Q: What does ML-HSE06 hybrid DFT give for InGa₂Se₃ (Pnnm, orthorhombic)?
A: The predicted energy band gap is 1.92 eV.

Q: What does ML-HSE06 with spin–orbit coupling give for a GaAs₀.₉₃₇₅Sb₀.₀₆₂₅/In₀.₂₅Al₀.₆₈₇₅Ga₀.₀₆₂₅P₀.₃₁₂₅Sb₀.₆₈₇₅ heterostructure, strained to InP (001) (remark: this method failed a lab check)?
A: The conduction band offset of In₀.₂₅Al₀.₆₈₇₅Ga₀.₀₆₂₅P₀.₃₁₂₅Sb₀.₆₈₇₅ with respect to GaAs₀.₉₃₇₅Sb₀.₀₆₂₅ is 0.69 eV.